Estimates for ideal, clean interfaces

TeO2 (100)/InF3 (01-12) interface by ML-r²SCAN+rVV10 => ideal work of separation (W_sep) 0.36 J m-2